About these data: all values are estimated by a machine-learned model of the named method and are neither calculated nor measured. Some random noise has been added.

Next is Pd(111) in contact with PtCoO2(01-12) (delafossite structure) across an interface containing N at 0.19 monolayer coverage (remark: not checked against measurements), where estimated r2SCAN puts the relaxed interfacial work of separation at about 1.5 J/m².
Our estimated r2SCAN+rVV10 estimate of the relaxed separation work (lower of the values for leaving the impurity on the film or on the substrate) for Ni(111) deposited over P at 1/2 monolayer coverage on rutile-type SnO2(100) (remark: this method failed a lab check: a work of adhesion's change between two substrates) is about 1.14 J/m².
The estimated r2SCAN result for the work of separation (relaxed, with the impurity staying on whichever surface gives the lower energy) of Al(001) bonded to rutile-type TiO2(110) with F at a dose of 7.3e14 cm^-2 in between (remark: not checked against measurements) is 1.81 J/m².
The minimum segregation energy (interface minus semiconductor interior, at the most favourable site) that estimated r2SCAN assigns to the Ta interstitial at the boundary between Si(001) and a film of PdGe (MnP type) (remark: an idealized interface) is about -2.4 eV.
Checked the estimated r2SCAN interface segregation energy (lowest-energy interface site minus semiconductor bulk site) for one Al atom in an interstitial position at the boundary between SiGe(001) and a film of amorphous Al0.6Hf0.4O1.7 (remark: an idealized interface; a learned potential made the glass) and got -3.97 eV.
For α-MoB-type MoB(112) covered first with 12.1 C atoms per square nanometre and then with Y(0001) (remark: this method has passed no lab check, and failed one on pairs that react), the relaxed work of adhesion expected from estimated r2SCAN+rVV10 is 2.1 J/m2.
The neutral-state binding energy for bixbyite Sc2O3 with the Nb interstitial sitting right next to the Sr-on-Sc substitution, according to estimated HSE06, is about 5.3 eV.
Estimated HSE06 incremental interstitial binding energy for Nb at an interstitial site attached to the vacancy-centred Ga4V cluster in silicon (remark: all defects neutral): 1.40 eV.
As for the W(110)/WSi2(110) (molybdenum disilicide structure) interface after the addition of 0.85 ML of Mg (remark: not checked against measurements), the interfacial work of separation with estimated r2SCAN comes out at 2.39 J/m².
